Values estimated by a neural network (not first-principles results):

According to an ML model of a learned potential, amorphous S68Sb16Si9Ge7 has a specific mass of 2.8 g/cm^3.

At the ML model of a learned potential level, amorphous Te91Sb9 shows a specific mass of 6.0 g/cm^3.

According to an ML model of a learned potential, amorphous Te68Ge24S8 has a specific mass of 5.1 g/cm^3.

At the ML model of a learned potential level, amorphous TiO2-MgO-SiO2 (molar ratio 46:28:26) shows a specific mass of 3.4 g/cm^3.

At the ML model of a learned potential level, amorphous Si26Sb12S62 shows a specific mass of 2.2 g/cm^3.

According to an ML model of a learned potential, amorphous Ge48Se31Sb21 has a specific mass of 5.1 g/cm^3.

According to an ML model of a learned potential, amorphous TiO2-doped SiO2 (18 mol% TiO2) has a specific mass of 2.3 g/cm^3.

According to an ML model of a learned potential, amorphous Si0.55Mg0.45O0.87N0.45 has a specific mass of 2.8 g/cm^3.

At the ML model of a learned potential level, amorphous Si75Mg13Sr12 oxynitride with 30% N shows a specific mass of 2.9 g/cm^3.

At the ML model of a learned potential level, amorphous Ge0.69Ti0.31O1.74N0.17 shows a specific mass of 3.7 g/cm^3.

According to an ML model of a learned potential, amorphous Al2O3-SiO2-Sc2O3 (molar ratio 32.6:51.9:15.6) has a specific mass of 2.8 g/cm^3.

According to an ML model of a learned potential, amorphous Te47As27Sb17Si9 has a specific mass of 5.3 g/cm^3.

According to an ML model of a learned potential, amorphous Se67Ge18S15 has a specific mass of 3.7 g/cm^3.

At the ML model of a learned potential level, amorphous Ta2O5-SiO2 (molar ratio 42.9:57.1) shows a specific mass of 4.9 g/cm^3.

At the ML model of a learned potential level, amorphous Ge45Te40Se15 shows a specific mass of 5.2 g/cm^3.

At the ML model of a learned potential level, amorphous Si0.57Al0.34Sc0.09O1.39N0.26 shows a specific mass of 2.7 g/cm^3.